Values estimated by a neural network for real and hypothetical materials (not simulated directly):

When calcium-zirconium amorphous alloy (67 at.% Ca and 33 at.% Zr) is calculated with ML-r2SCAN (remark: a learned potential made the glass; the modulus is about 15% above a fully relaxed glass's), the modulus of elasticity in tension is 22.6 GPa.

We ran ML-r2SCAN+rVV10 on AgInS2(110) [I-42d] on ZnS(110) [F-43m] (remark: this method failed a lab check) and found that its separation work is 1.01 J m⁻².

When Ti and Y on each other's sites in BaY2TiO6 [P21] (charge: 0) is calculated with ML-r2SCAN, the energy required to interchange two atoms on nearby lattice sites is 1.26 eV.

We ran ML-r2SCAN+rVV10 with HSE06 band edges on a Ta2GaC(0001) [P63/mmc] contact to Ta2O5(100) [C2/c] (remark: this method failed a lab check) and found that its electron Schottky barrier is 0.65 eV.

We ran ML-r2SCAN on Sr3Rh [Cmcm] and found that its B0 is 20.7 GPa.

When a chlorine substitutional on oxygen in Zn2PbO4 [P4122] is calculated with ML-HSE06 (remark: further charges may be stable), the (0/−) charge transition level above the VBM is 2.24 eV.

When C4H13NO6P2Zn [P-1] is calculated with ML-HSE06, the high-frequency dielectric constant is 2.44.

We ran ML-r2SCAN on a-Al34.4Mg7O58.6 (remark: a learned potential made the glass) and found that its predicted electronic band gap taking tail states into account is 3.94 eV.

When non-crystalline Si0.76Zr0.18Ta0.06O2.03 is calculated with ML-r2SCAN with HSE06's shift (remark: a learned potential made the glass; this method failed a lab check), the predicted Tauc optical gap is 5.81 eV.

We ran ML-r2SCAN+rVV10 with HSE06 band edges on a Ni(110) [Fm-3m] contact to MgO2H2(0001) [P-3m1], fit 2 (remark: this method failed a lab check) and found that its electron Schottky barrier is 2.69 eV.

When RbHgTlTe [F-43m] is calculated with ML-r2SCAN and r2SCAN+rVV10, the static dielectric constant ε0 is 20.1.

We ran ML-r2SCAN+rVV10 on the (100) Lu4AsO3 surface [I4/mmm] and found that its work function Φ is 2.64 eV.

When Sr3Au3Ta2Se8 [R3m] is calculated with ML-HSE06, the predicted electronic band gap is 0.13 eV.

When Sc15TeO24 [R32] is calculated with ML-r2SCAN, the B0 is 172 GPa.

We ran ML-r2SCAN+rVV10 on the (110) AgMgInTe3 surface [C2221] and found that its VBM depth below vacuum is 5.61 eV.

When WC on AlGaN2(0001) is calculated with ML-r2SCAN with HSE06 band edges (remark: this method failed a lab check), the electron Schottky barrier is 1.81 eV.